formula & symmetry & theory & imaginary part of the interband dielectric function at 0.75 eV \\
\hline
La2MnRh3Ge4 & P4mm & ML-r2SCAN meta-GGA & 41.9 \\
Zn2Ru2LaB & No. 123 & ML-r2SCAN meta-GGA & 38.5 \\
Hf6Ga4Co3Ag5 & P-62m & ML-r2SCAN meta-GGA & 36.3 \\
Cu3Fe2Zn3Y2La2 & No. 166 & ML-r2SCAN meta-GGA & 59 \\
GaAu2SrSi & No. 129 & ML-r2SCAN meta-GGA & 33.5 \\
Ti6Pt7Al16 & Fm-3m & ML-r2SCAN meta-GGA & 28.2 \\
Co8YLaB2 & No. 191 & ML-r2SCAN meta-GGA & 58 \\
Pd3PtSr2 & No. 25 & ML-r2SCAN meta-GGA & 22.6 \\
GaPd3Ca2 & No. 8 & ML-r2SCAN meta-GGA & 47.7 \\
Pt9Pd3In4YSr3 & No. 166 & ML-r2SCAN meta-GGA & 53 \\
Hf3Zr7Ta14Fe23Pd & P-1 & ML-r2SCAN meta-GGA & 51 \\
CaRh3In4 & P4/mmm & ML-r2SCAN meta-GGA & 49.4 \\
ReV & No. 74 & ML-r2SCAN meta-GGA & 45.1 \\
Ga4PtNd & No. 63 & ML-r2SCAN meta-GGA & 54 \\
AlRh5Zr2 & No. 223 & ML-r2SCAN meta-GGA & 34.3 \\
Mn3Ge10Pd18Au2 & No. 131 & ML-r2SCAN meta-GGA & 47.4 \\
Au4Sc3Si4 & No. 71 & ML-r2SCAN meta-GGA & 24.5 \\
Ni2In2LaB2N3 & No. 139 & ML-r2SCAN meta-GGA & 16.8 \\
NpIn2Si2 & I4/mmm & ML-r2SCAN meta-GGA & 49.7 \\
Au5Zn6Al4Ta5 & No. 183 & ML-r2SCAN meta-GGA & 39.6 \\
Al3InAu4Sr2 & No. 115 & ML-r2SCAN meta-GGA & 49.4 \\
PdNiLa & No. 187 & ML-r2SCAN meta-GGA & 27.6 \\
Au2PdY & No. 69 & ML-r2SCAN meta-GGA & 27.5 \\
Rh16Mo8In7Cr & No. 123 & ML-r2SCAN meta-GGA & 59 \\
Cu3In2Al2MgBa2 & No. 107 & ML-r2SCAN meta-GGA & 39.8 \\
Rh4CaB4 & No. 86 & ML-r2SCAN meta-GGA & 21.5 \\
Ni2Sr8C & No. 12 & ML-r2SCAN+rVV10 & 31.9 \\
PdTi3 & No. 44 & ML-r2SCAN meta-GGA & 59 \\
La8GaSi3Ni16P12 & No. 115 & ML-r2SCAN meta-GGA & 30.5 \\
Pd3RhSi4 & Pm & ML-r2SCAN meta-GGA & 18.3 \\
Ni35FeIn7Nb8Ti4 & No. 123 & ML-r2SCAN meta-GGA & 47.8 \\
ZrTi2N3 & No. 139 & ML-r2SCAN meta-GGA & 14.6 \\